{"formula": "Bi(0001)/baddeleyite-structured ZrO2(111) stack", "xc": "ML-r²SCAN+rVV10 with HSE06 band edges", "electron barrier [eV]": 1.4}